| crystal | symmetry | case | theory | remark | result |
|---|---|---|---|---|---|
| tetragonal MoO<sub>2</sub>(001) on top of tetragonal ScPO<sub>4</sub>(110) | - | - | ML-r2SCAN+rVV10 with HSE06 band edges | this method failed a lab check | n-type SBH 2.61 eV |
| Lu3Ni on amorphous ZrO2 with 4.5 O/nm² between them | - | - | ML-r²SCAN | a learned potential made the glass; this method failed a lab check | effective gate work function φ<sub>m</sub>,eff 3.48 eV |
| amorphous Si13Se87 | - | - | ML-r2SCAN+rVV10 | a learned potential made the glass | elastic modulus 11.4 GPa |
| orthorhombic ZrVMo intermetallic | No. 74 | (121)-oriented surface | ML-r²SCAN | - | electron work function 3.77 eV |
| monoclinic ZrPN3 | C2/c | - | ML-HSE | - | predicted energy gap 3.14 eV |
| trigonal Sr<sub>8</sub>Pb<sub>4</sub>I<sub>21</sub>Cl<sub>3</sub> | No. 162 | - | ML-r2SCAN+rVV10 | - | electron band mass 0.71 mₑ |
| amorphous Co<sub>85</sub>Ta<sub>3</sub>B<sub>12</sub> alloy (at.%) | - | - | ML-r²SCAN | a learned potential made the glass; the modulus is about 15% above a fully relaxed glass's | elastic modulus 167 GPa |
| orthorhombic H<sub>11</sub>PtC<sub>9</sub>N<sub>3</sub>O<sub>10</sub> | No. 46 | - | ML-r²SCAN | - | r2SCAN high-frequency relative permittivity 2.92 |